# Estimates from a network trained on simulations for materials that may not exist (not first-principles results)

We ran ML-r2SCAN meta-GGA on monoclinic RuTi2O6 (ruthenium titanium oxide) in C2/m, #12 and found that its electron effective mass is 2.24 m0.

We ran ML-HSE06 + SOC on an In0.375Ga0.625As/In0.4375Al0.5625As0.5P0.5 heterostructure, strained to InP (001) (remark: this method failed a lab check) and found that its valence band offset Ev(In0.375Ga0.625As) − Ev(In0.4375Al0.5625As0.5P0.5) is 0.45 eV.

When monoclinic ThSi3O8 in P2/c, #13 is calculated with ML-HSE06 hybrid DFT (remark: without LO-TO splitting), the highest optical phonon frequency at Γ is 1171 1/cm.

When the (101) surface of Zr3Co2Si7 in P2/m is calculated with an ML model of the study of adsorption in HSE06+D4 (starting from r2SCAN's structures), the ΔE_ads of O (HSE06-D4) is -1.75 eV.

When cubic TmTl (110) on a monoclinic In2Si2O7 (010) substrate is calculated with ML-r2SCAN+rVV10 (remark: this method failed a lab check), the work of interfacial separation is 2.95 J/m2.

We ran ML-r2SCAN meta-GGA on a-Ge20Sb16Se64 (remark: a learned potential made the glass) and found that its static relative permittivity is 12.6.

We ran ML-r2SCAN+D3 on a-As8Ga19Sb13Se60 (remark: a learned potential made the glass) and found that its estimated bandgap without tail states is 1.66 eV.

We ran ML-r2SCAN+rVV10 on the Li (110)/Li2O (111) (antifluorite structure) interface (remark: this method failed a lab check) and found that its work of separation (WoS) is 0.42 J/m2.

We ran ML-r2SCAN+rVV10 with HSE06 band edges on Li on Ca's site in Ca5MgTe6 in C2/m (remark: further charges may be stable) and found that its acceptor ionization energy (0/−1) is 0.09 eV.

We ran ML-r2SCAN meta-GGA on La4Ga6SnPd4Au in P63mc and found that its formation enthalpy is -0.85 eV/atom.

We ran ML-r2SCAN+U on rhombohedral LiNiMnRuO6 in R3, #146 and found that its estimated Eg is 0.60 eV.

We ran ML-r2SCAN meta-GGA on a-Al0.35Si0.27Sr0.19Mg0.19O1.445 (remark: a learned potential made the glass) and found that its ΔE_form is -3.10 eV/atom.